## Sr-Au-Ca compound Sr5AuCa4 (P4/mmm)
ML-r²SCAN results
reflectance (450 nm): 54.8 %

## calcium hafnium sulfide CaHf2S4 (Cmcm)
ML-r²SCAN results
reflectance (450 nm): 21.0 %

## Ca-In-Pd compound Ca3In2Pd4 (Immm)
ML-r²SCAN results
reflectance (450 nm): 45.9 %

## TaTi10SiGe2C5 (I4/mcm)
ML-r²SCAN results
reflectance (450 nm): 45.7 %

## tin oxide Sn3O2 (R-3m)
ML-r²SCAN+rVV10 results
reflectance (450 nm): 49.3 %

## PdRe2 (Fd-3m)
ML-r²SCAN results
reflectance (450 nm): 60.3 %

## CaYAuPt (Amm2)
ML-r²SCAN results
reflectance (450 nm): 45.9 %

## lanthanum ruthenium iridium phosphide La2RuIr3P4 (P-4m2)
ML-r²SCAN results
reflectance (450 nm): 42.3 %